Output of a DFT surrogate for possibly hypothetical materials

When monoclinic TlCs3Br6 (No. 14) is calculated with ML-r2SCAN+rVV10, the heat of formation is -1.52 eV/atom.